the trigonal Sc2C(0001)/tetragonal BaTiO3(100) interface was studied in ML-r2SCAN+rVV10 (remark: this method failed a lab check), where its ideal work of separation equals 3.04 J/m^2.
Within ML-r2SCAN+rVV10, the antifluorite Ir2P(100)/body-centered cubic K(110) interface (remark: this method failed a lab check) is found to have an ideal work of separation of 1.65 J/m^2.
Within ML-r2SCAN+rVV10, the body-centered cubic Nb(110)/orthorhombic P(010) interface, fit 2 (remark: this method failed a lab check) is found to have an ideal work of separation of 2.83 J/m^2.
the hexagonal CuScO2(10-10)/rhombohedral Bi2GeTe4(0001) interface was studied in ML-r2SCAN+rVV10 (remark: this method failed a lab check), where its ideal work of separation equals 0.36 J/m^2.
Within ML-r2SCAN+rVV10, the MgCu2-type YNi2(111)/polar orthorhombic ZrO2(110) interface, fit 2 (remark: this method failed a lab check) is found to have an ideal work of separation of 2.40 J/m^2.
Within ML-r2SCAN+rVV10, the double perovskite Ca3WO6(10-1)/orthorhombic Cu2CdGeS4(010) interface (remark: this method failed a lab check) is found to have an ideal work of separation of 0.82 J/m^2.
Within ML-r2SCAN+rVV10, the orthorhombic Na2S5(110)/cubic perovskite KMgH3(100) interface, fit 4 (remark: this method failed a lab check) is found to have an ideal work of separation of 0.38 J/m^2.
the cubic AlP(111)A/β-TeO3(0001) interface was studied in ML-r2SCAN+rVV10 (remark: this method failed a lab check), where its ideal work of separation equals 5.10 J/m^2.
Within ML-r2SCAN+rVV10, the cubic SrMg(100)/rhombohedral BiI3(01-12) interface (remark: this method failed a lab check) is found to have an ideal work of separation of 1.77 J/m^2.
P63/mmc Hf2S(0001) on Fm-3m Rh(111) was studied in ML-r2SCAN+rVV10 (remark: this method failed a lab check), where its ideal work of separation equals 5.81 J/m^2.
Within ML-r2SCAN+rVV10, the tetragonal TaAs(001)/cubic Fe(100) interface (remark: this method failed a lab check) is found to have an ideal work of separation of 4.40 J/m^2.
the C15 PrPt2(100)/cubic LaZn(100) interface was studied in ML-r2SCAN+rVV10 (remark: this method failed a lab check), where its ideal work of separation equals 3.03 J/m^2.